# Output of a DFT surrogate for possibly hypothetical materials (not calculations)

| Crystal | Space group | Method | Cohesive energy [eV per atom] |
|---|---|---|---|
| YInTe2 | P2/m | ML-r²SCAN+rVV10 | 4.1 |